| Crystal | Functional | γ_int [J m-2] |
|---|---|---|
| LaGa2/β-Ga2O3(001) | ML-r2SCAN | -0.48 |
| Ni2In3 on BAs(001) | ML-r2SCAN | 0.88 |
| ScIn3 on BP(110) | ML-r2SCAN | 1.19 |
| Sc3CoC4/silicon(001) | ML-r2SCAN | 0.32 |